# Learned estimates of DFT results for real and hypothetical materials (not calculations)

crystal, space group, case, functional, heat of solution from its element [eV]
indium metal (In), I4/mmm, Ir at infinite dilution, ML-r2SCAN meta-GGA, 0.8
face-centered cubic elemental ruthenium, -, In at infinite dilution, ML-r2SCAN meta-GGA, 0.8